{"compound": "Sn2SeS", "space_group": "P-1", "method": "ML-r2SCAN+rVV10", "average lattice thermal conductivity κL at room temperature without isotope scattering (Boltzmann transport equation, r2SCAN) [W m-1 K-1]": 1.63}
{"compound": "Tl2HgInO4", "space_group": "P4/mmm", "method": "ML-r2SCAN", "bulk modulus B0 [GPa]": 98}